None of the values below was calculated or measured; each is a machine-learned estimate of what the named method would yield. Some random noise has been added.

Surrogate HSE06 predicts the Eb for neutral pair from neutral constituents (energy released on pairing) for Ga on Ge's site next to interstitial B in zinc-blende SiGe (F-43m, an ordered alloy) to be about 1.12 eV.
Surrogate r²SCAN+rVV10 puts the work of separation for a layer of Ir(111) on a substrate of TiN(110) (rock salt type) with 11.1 atoms of C per square nanometre sandwiched between them (remark: this method has passed no lab check, and failed one on pairs that react) at 4.1 J/m2.
For a system consisting of a substitutional indium impurity at the germanium site neighboring a substitutional tungsten impurity at the germanium site in zinc-blende Si0.5Ge0.5 (F-43m, cubic, atomically ordered alloy), the surrogate HSE06 complex binding energy (neutral pair from neutral constituents, isolated defects minus complex) is 0.5 eV.
If you need the binding energy (energy cost of separating the pair) for neutral pair from neutral constituents for a Br–Au defect pair (Br_Si–Au_i) in zinc-blende Si0.5Ge0.5 (chemically ordered alloy), surrogate HSE06 gives 1.9 eV.
If you need the film-substrate work of separation (including relaxation, with the impurity remaining on the surface where it is more stable) for Cu(111) on TeO2(101) (paratellurite type) with 12.8 C atoms per square nanometre between them (remark: not checked against measurements), surrogate r2SCAN gives 0.15 J/m2.
The short answer is that the surrogate HSE06 binding energy (positive if they attract) (between neutral defects) for the Cu-Mn pair (Cu_i–Mn_Ge) in zinc-blende SiGe (modeled as an ordered alloy) is 2.3 eV.
[surrogate r²SCAN+rVV10] The work of adhesion (energy per area to part the interface into relaxed surfaces, leaving the impurity where the energy is lower) for an interface holding O at a dose of 7.0e14 cm^-2 between W(110) and LaPO4(010) (monazite type) (remark: this method failed a lab check: a work of adhesion's change between two substrates) is 1.0 J/m2.
The surrogate r²SCAN+rVV10 data give the film-substrate work of separation (including relaxation, with the impurity remaining on the surface where it is more stable) for Cd(0001) deposited over O at 5.6 atoms per nm² on HfO2(001) (tetragonal zirconia structure) (remark: this method failed a lab check: a work of adhesion's change between two substrates) as about 1.6 J/m2.
In the case of the B-on-Ge substitution at the interface of Y5Si3 on Ge(001) (remark: an idealized interface), the segregation energy per dopant atom from surrogate r2SCAN is -0.48 eV.
Evaluating the energy of segregation (dopant at the optimal interface site minus dopant in the semiconductor) for the RuO2 (rutile type)/Si(110) heterointerface hosting the Al interstitial (remark: an idealized interface) with surrogate r2SCAN gives -2.8 eV.
With the surrogate r2SCAN functional, the relaxed separation energy per unit area for the Au(111)-on-Ni2Si(210) (Co2Si type) interface carrying 3.2 atoms of O per square nanometre (remark: not checked against measurements) works out to 1.2 J/m2.
Checked the surrogate HSE06 binding energy (positive if they attract) (between neutral defects) for a substitutional Nb impurity at the Hf site complexed with a substitutional Na impurity at the Hf site in ferroelectric orthorhombic hafnium dioxide and got 5.1 eV.
Modelling the La vacancy neighboring P at the Al position in rhombohedral perovskite LAO with surrogate HSE06, one finds that the binding energy for neutral pair from neutral constituents (positive if bound) is 5.7 eV.
